K$_2$Be(Cr$_2$O$_4$)$_2$ (#62), T = 300 K by ML-r2SCAN => lattice thermal conductivity at a crystallite size of 100 nm 9.1 W m⁻¹ K⁻¹
K$_2$Rb$_2$CaMgPb$_2$S$_8$ (#2) by ML-r2SCAN+rVV10 => splitting of the top two valence bands 0.012 eV
BaZr$_2$N$_3$ (#71) by ML-r2SCAN => ρ$_{0λ}$ product 22.8 ×10⁻¹⁶ Ω m²
Rh5BSn2 (I41/amd) by ML-r2SCAN => ε$_2$^inter(0.5 eV) 48